Estimates, from a fitted model

# ML-estimated fundamental band gap [electronvolts]; ML-estimated formation energy [eV/atom]; ML-estimated thermal conductivity [W/(cm K)]
Mo2N21Zn16Zr5, 2.3 -0.66 0.051
SnH3Cl3O, 4.2 -1.0 0.0088
Zn0.96Mn0.04O, 3.3 -1.8 0.189
V6Se1.1O9.9, 0.37 -2.4 0.0248
Sr1.95Ca0.05NiWO6, 3.2 -2.6 0.0290
Bi1.88Sb0.12YO4Cl, 2.4 -2.2 0.0170
Cu2ZnSn0.91Ge0.09S4 (I-4), 1.6 -0.59 0.0420
SrY2NiS5 (strontium yttrium nickel sulfide) (Immm), 1.2 -2.0 0.0156
CeSb2Se2Br3O7, 2.6 -1.6 0.0155
Eu(AlSe2)2, 2.8 -1.5 0.0147
CdTi4Cu3S12 (cadmium titanium copper sulfide), 0.42 -1.1 0.0121
YbPSe4, 1.5 -0.9 0.0150
BaInCoSe3, 1.1 -1.1 0.0083
KBa4InSe6, 2.6 -1.9 0.0075
Cs2Nd0.9Pr0.1Cl5 (cesium neodymium praseodymium chloride) (Pnma), 6.4 -2.5 0.0052
Ga4GeS7, 3.2 -0.8 0.0175
TeF6 (tellurium hexafluoride), 6.9 -2.1 0.0191
Rb0.9K0.1Au3S2 (rubidium potassium gold sulfide), 2.1 -0.41 0.0075
Tl3SbSe3 (R3m), 1.3 -0.35 0.00318
SrInClO2, 3.6 -2.4 0.0343
Ba0.88Sr0.12Si2 (barium strontium silicide), 1.2 -0.47 0.0300
Rb2In2S5 (rubidium indium sulfide), 2.7 -1.0 0.0104
GeAl2Te4, 1.2 -0.48 0.0114
Ru2GeO5, 0.77 -1.3 0.084